Properties predicted by machine learning for real and hypothetical materials (not calculations).

Calculations on TiTe$_{2}$(0001) on SiO$_{2}$(001) (I-42d) with ML-r²SCAN+rVV10 with HSE06 band edges (remark: this method failed a lab check) yield an electron barrier height of 3.19 eV. With ML-r²SCAN+rVV10 with HSE06 band edges, we obtain for Pnma Co2Si(100) on C2/c Nb2O5(100) (remark: this method failed a lab check) an electron barrier height of 0.55 eV. Calculations on HoTl(111) on Gd$_{2}$O$_{3}$(110) with ML-r²SCAN+rVV10 with HSE06 band edges (remark: this method failed a lab check; 4f levels left out) yield an electron barrier height of 0.75 eV. With ML-r²SCAN+rVV10 with HSE06 band edges, we obtain for Ir(110) on Sr$_{2}$TiO$_{4}$(110) (remark: this method failed a lab check) an electron barrier height of 0.59 eV. With ML-r²SCAN+rVV10 with HSE06 band edges, we obtain for P63/mmc Ho(10-10) on I4/mcm TlInTe2(100), fit 3 (remark: this method failed a lab check; 4f levels left out) an electron barrier height of 0.04 eV. Calculations on NbAs(001) on CdCN$_{2}$(01-12) with ML-r²SCAN+rVV10 with HSE06 band edges (remark: this method failed a lab check) yield an electron barrier height of 1.57 eV. Calculations on ThNi$_{2}$(0001) on Li$_{2}$Te(110) with ML-r²SCAN+rVV10 with HSE06 band edges (remark: this method failed a lab check) yield an electron barrier height of 1.21 eV. Calculations on NbP(103) on CaSb$_{2}$O$_{6}$(11-20) with ML-r²SCAN+rVV10 with HSE06 band edges (remark: this method failed a lab check) yield an electron barrier height of 0.91 eV. Calculations on Ta$_{2}$Si(101) on PrOI(001) with ML-r²SCAN+rVV10 with HSE06 band edges (remark: this method failed a lab check; 4f levels left out) yield an electron barrier height of 0.81 eV. Calculations on Im-3m Nb(110) on Fm-3m K2Te(111) with ML-r²SCAN+rVV10 with HSE06 band edges (remark: this method failed a lab check) yield an electron barrier height of 0.07 eV. With ML-r²SCAN+rVV10 with HSE06 band edges, we obtain for HgIn(01-12) on LuNiSb(110) (remark: this method failed a lab check) an electron barrier height of 0.22 eV. With ML-r²SCAN+rVV10 with HSE06 band edges, we obtain for TaB$_{2}$(10-11) on PdS$_{2}$(001) (remark: this method failed a lab check) an electron barrier height of 0.36 eV.